Within ML-PBEsol, Mg$_{4}$Sc$_{4}$SiBi$_{2}$SbC$_{2}$ in #99 is found to have an electron-phonon resistivity at 300 K of 28.3 μΩ cm.